Machine-learning estimates, not calculations

Cd(0001) coating on Zr-terminated 211 MAX-structured Zr$_2$SnC(0001) | surrogate r2SCAN+rVV10 (remark: this method has passed no lab check, and failed one on pairs that react) | W$_{sep}$ 2.65 J m⁻²
TiSi$_2$(001) [Fddd] grown on RbLuO$_2$(10-14) | surrogate r2SCAN+rVV10 (remark: this method failed a lab check: work of separation) | W$_{sep}$ 0.81 J m⁻²
cubic TaN(100) grown on Ir$_4$Si$_5$(001) | surrogate r2SCAN+rVV10 | W$_{sep}$ 2.85 J m⁻²
BaMoO$_3$(100) grown on CuAu(101) | surrogate r2SCAN+rVV10 | W$_{sep}$ 1.63 J m⁻²
MgB$_7$(001) grown on SrZnO$_2$(001) | surrogate r2SCAN+rVV10 | W$_{sep}$ 2.41 J m⁻²
P63/mmc Ta2GaC(0001) on Immm Na2PtO2(011) | surrogate r2SCAN+rVV10 (remark: this method failed a lab check: work of separation) | W$_{sep}$ 0.85 J m⁻²
Nb$_2$AlC(0001) grown on Ti(10-11) | surrogate r2SCAN+rVV10 | W$_{sep}$ 4.59 J m⁻²
Pnma Cr3C(011) on Im-3m Na(100) | surrogate r2SCAN+rVV10 | W$_{sep}$ 1.57 J m⁻²
Pb(100) grown on ZnP$_2$(001) | surrogate r2SCAN+rVV10 (remark: this method failed a lab check: work of separation) | W$_{sep}$ 0.67 J m⁻²
Pmmn Cu3Sn(100) on P42/mnm TaO2(110) | surrogate r2SCAN+rVV10 | W$_{sep}$ 1.1 J m⁻²
Pd$_5$B$_2$(100) grown on V$_2$C(110) | surrogate r2SCAN+rVV10 | W$_{sep}$ 4.48 J m⁻²
AuZn(100) grown on Ta$_3$B$_2$(100) | surrogate r2SCAN+rVV10 | W$_{sep}$ 3.8 J m⁻²